Within ML-r2SCAN+rVV10, tetragonal Ni2CdTeSe2 [I4/mmm] (remark: without LO-TO splitting) is found to have a highest Γ-point phonon frequency of 246 cm⁻¹.

Within ML-r2SCAN+rVV10, CuSe3 [P21/m] (remark: without LO-TO splitting) is found to have a highest Γ-point phonon frequency of 280 cm⁻¹.

Within ML-DFT-r2SCAN, tetragonal BiCu3S4 [I-42m] (remark: without LO-TO splitting) is found to have a highest Γ-point phonon frequency of 300 cm⁻¹.

orthorhombic KTcO4 [Pbcn] was studied in ML-DFT-r2SCAN (remark: without LO-TO splitting), where its highest Γ-point phonon frequency equals 979 cm⁻¹.

tetragonal Li4UO5 [I4/m] was studied in ML-DFT-r2SCAN (remark: without LO-TO splitting), where its highest Γ-point phonon frequency equals 695 cm⁻¹.

monoclinic HgP6ON10 [C2/m] was studied in ML-r2SCAN+rVV10 (remark: without LO-TO splitting), where its highest Γ-point phonon frequency equals 1348 cm⁻¹.

orthorhombic LiSi2N3 [Cmc21] was studied in ML-DFT-r2SCAN (remark: without LO-TO splitting), where its highest Γ-point phonon frequency equals 1053 cm⁻¹.

Within ML-DFT-r2SCAN, orthorhombic Y3RuO7 [Amm2] (remark: without LO-TO splitting) is found to have a highest Γ-point phonon frequency of 788 cm⁻¹.

Sr3ZnTa2O9 [P-3m1] was studied in ML-DFT-r2SCAN (remark: without LO-TO splitting), where its highest Γ-point phonon frequency equals 868 cm⁻¹.

hexagonal RbFe(HPO3)2 [P63mc] was studied in ML-r2SCAN+U (remark: without LO-TO splitting), where its highest Γ-point phonon frequency equals 2533 cm⁻¹.

hexagonal In3Al3C2O5 [P63/mmc] was studied in ML-DFT-r2SCAN (remark: without LO-TO splitting), where its highest Γ-point phonon frequency equals 905 cm⁻¹.

Mg2MnBiSe6 [Pnna] was studied in ML-r2SCAN+U (remark: without LO-TO splitting), where its highest Γ-point phonon frequency equals 275 cm⁻¹.